README: all listed values are machine-learned estimates of what the stated method would give and should not be cited as calculations or measurements. Some random noise has been added.

[ML-estimated r2SCAN] The segregation energy for the Ga_Si substitutional defect sitting between the Ir2Si film and the Si(111) surface (remark: an idealized interface) is -0.2 eV.
According to ML-estimated r2SCAN, the dopant segregation energy for the Mn interstitial at the interface between Sc3Si5 (AlB2 type with ordered vacancies) and Si(001) (remark: an idealized interface) equals -2.2 eV.
Next is an extra Au atom between lattice sites in the interfacial region of Pt2Si/Si(111) (remark: an idealized interface), where ML-estimated r2SCAN puts the segregation energy (energy change on moving the dopant from inside the semiconductor to its most stable interface site) at -1.68 eV.
Property: minimum segregation energy (interface minus semiconductor interior, at the most favourable site); system: WSi2 on SiGe(001) with interstitial vanadium at the interface (remark: an idealized interface); ML-estimated r2SCAN value: -2.35 eV.
For the relaxed work of adhesion of the Al(111)/LiF(001) (rock salt structure) stack with S at a coverage of 1/4 ML between the layers (remark: not checked against measurements), ML-estimated r2SCAN yields about 0.12 J/m2.
For the association energy (energy released on pairing, with all species neutral) of the Ru-on-Ge substitution immediately neighbouring a single Cl atom replacing Ge in germanium, ML-estimated HSE06 yields about 1.7 eV.
Our ML-estimated HSE06 estimate of the pair binding energy (energy of the isolated neutral defects minus that of the neutral pair) for orthorhombic Si2N2O with Te occupying one O site sitting right next to interstitial Co is about 0.2 eV.
Method: ML-estimated r2SCAN; property: segregation energy per dopant atom; structure: an interstitial O atom in the interfacial region of La (fcc)/Si(001) (remark: an idealized interface); value: -2.6 eV.
Note on a defect pair in germanium with Li occupying one Ge site next to a substitutional vanadium atom: binding energy (drop in energy from two distant neutral defects to one neutral pair) with ML-estimated HSE06 is 2.20 eV.
